Output of a DFT surrogate for materials that may not exist (not calculations).

ML-r2SCAN+U run on SnMnZnO4 [Imma] finished: predicted band-gap energy = 0.57 eV
ML-r2SCAN+rVV10 run on GaPbIO6 [P312] finished: E_f = -1.12 eV atom⁻¹
ML-r2SCAN+D3 run on a-Ga0.09Ge0.07Se0.06S0.78 (remark: a learned potential made the glass) finished: formation energy per atom = -0.12 eV atom⁻¹
ML-r²SCAN run on Ti4C3Sb2 [P-3m1] finished: predicted band-gap energy = 0.00 eV
ML-r²SCAN run on Mg4In2N [I41/amd], neutral Mg vacancy, Mg-rich finished: formation energy = 1.01 eV
ML-r2SCAN+rVV10 run on Pbcn AlTaO4(010) on P-4m2 AlInP2(100) [zincblende (110)] (remark: this method failed a lab check) finished: W_sep = 0.86 J/m²
ML-r²SCAN run on NbCr2 on top of ZnTe(110) finished: interfacial energy = 1.08 J/m²
ML-r²SCAN run on Al3Ba5F19 [I4/m] finished: G = 26.0 GPa
ML-r2SCAN+rVV10 with HSE06 band edges run on 1L-InSe on an Ag(100) electrode (remark: this method failed a lab check) finished: n-type SBH = 0.12 eV
ML-r²SCAN run on ScCoSi [P-6m2] finished: E_f = -0.62 eV atom⁻¹
ML-r²SCAN run on Al2Te3(010) [Cc] finished: ionisation energy = 5.37 eV
ML-r2SCAN+rVV10 run on 1L-h-BN on a TiSe2 electrode finished: energy per unit area to separate the interface into unrelaxed slabs = 0.26 J/m²
ML-r²SCAN run on SnNbZr2YC3(0001) [P6_3mc] finished: surface energy σ = 1.72 J/m²
ML-r2SCAN+rVV10 run on C14H17NO3 [Cc] finished: electron effective mass m* = 7.6 mₑ
ML-r2SCAN+rVV10 run on bilayer BaPSe3 (remark: this method failed a lab check) finished: work of separation W_sep = 0.252 J/m²
ML-DD-RSH-CAM run on NbSe2Cl2 [P-1], V_Cl (remark: further charges may be stable) finished: (+/0) donor level above the valence band = 1.21 eV